# Approximate values from a learned model (not first-principles results)

We ran ML-r2SCAN+rVV10 on a two-layer BaSbSe2F slab (remark: this method failed a lab check) and found that its work of separation W_sep is 0.332 J/m^2.
When a neutral Ca monovacancy in calcium zinc hafnium oxide (CaZnHf2O6) in No. 15 (under calcium-rich conditions) is calculated with ML-r2SCAN, the E_form is 9.94 eV.
We ran ML-r2SCAN+rVV10 on Hg3Ag3P3Se8S4 in No. 59 (for T = 300 K) and found that its lattice thermal conductivity κ_pure of isotopically pure material is 0.33 W m⁻¹ K⁻¹.
When the Fe–Co antisite pair in FeCo intermetallic in No. 51 (charge: 0) is calculated with ML-r2SCAN, the site-exchange energy for two neighboring atoms is 0.29 eV.
When amorphous As45La36Ta19 oxynitride with 23% N is calculated with an ML model of a learned potential, the density ρ is 5.81 g/cm³.
We ran ML-r2SCAN on ReNbCr2 in P4/mmm and found that its B_0 is 266 GPa.
When the junction between SrHfO3 and LaAl0.75Lu0.25O3 grown on BaSn0.25Ti0.75O3(001) is calculated with an ML model of a dielectric-dependent hybrid + SOC (remark: this method failed a lab check), the barrier height for electrons going from the first layer to the second layer is 0.25 eV.
When cesium barium oxide (Cs6Ba2O5) in No. 12 is calculated with ML-r2SCAN, the predicted bandgap is 1.39 eV.